Properties predicted by machine learning for known or invented materials (not calculations).

When SrCdF₄ in Cmc2₁ is calculated with ML-DFT-r2SCAN, the maximum thickness-mode electromechanical coupling coefficient k_t² is 6.30 %.
We ran ML-DFT-r2SCAN on La₃LuMg₂Se₂S₆ in P1 and found that its maximum thickness-mode electromechanical coupling coefficient k_t² is 1.15 %.
We ran ML-DFT-r2SCAN on Ca2BiAsO6 in Cmc21 and found that its maximum thickness-mode electromechanical coupling coefficient k_t² is 0.32 %.
When RaSrZnP₂ in Cmc2₁ is calculated with ML-r²SCAN+rVV10 and r²SCAN, the maximum thickness-mode electromechanical coupling coefficient k_t² is 12.33 %.
When HgCdTe₂ in Pmc2₁ is calculated with ML-r²SCAN+rVV10 and r²SCAN, the maximum thickness-mode electromechanical coupling coefficient k_t² is 0.16 %.
When Li₂Mg₂SiTeS₄ in Imm2 is calculated with ML-r²SCAN+rVV10 and r²SCAN, the maximum thickness-mode electromechanical coupling coefficient k_t² is 1.82 %.
We ran ML-DFT-r2SCAN on CuAlCr₄S₈ in F4̄3m and found that its maximum thickness-mode electromechanical coupling coefficient k_t² is 0.00 %.
We ran ML-r²SCAN+rVV10 and r²SCAN on Rb₂Se₅ in P2₁2₁2₁ and found that its maximum thickness-mode electromechanical coupling coefficient k_t² is 0.12 %.
We ran ML-r²SCAN+rVV10 and r²SCAN on Fr₂Ag₃Sb₅Te₁₀ in I4̄2d and found that its maximum thickness-mode electromechanical coupling coefficient k_t² is 0.12 %.
We ran ML-DFT-r2SCAN on RbSnIO₆ in P6₃22 and found that its maximum thickness-mode electromechanical coupling coefficient k_t² is 0.01 %.
When Ag₂SO₄ (silver(I) sulfate) in I4̄2m is calculated with ML-DFT-r2SCAN, the maximum thickness-mode electromechanical coupling coefficient k_t² is 0.14 %.
We ran ML-r²SCAN+rVV10 and r²SCAN on Mg₂HgO₃ in Cc and found that its maximum thickness-mode electromechanical coupling coefficient k_t² is 3.91 %.
When Cd₂In₂S₅ in R3m is calculated with ML-r²SCAN+rVV10 and r²SCAN, the maximum thickness-mode electromechanical coupling coefficient k_t² is 5.43 %.
We ran ML-r²SCAN+rVV10 and r²SCAN on CsDySiS₄ in P2₁2₁2₁ and found that its maximum thickness-mode electromechanical coupling coefficient k_t² is 0.00 %.
We ran ML-DFT-r2SCAN on Sb₂SeO₆ in Aea2 and found that its maximum thickness-mode electromechanical coupling coefficient k_t² is 15.96 %.
When Ga₇RhSiO₈ in F4̄3m is calculated with ML-DFT-r2SCAN, the maximum thickness-mode electromechanical coupling coefficient k_t² is 1.24 %.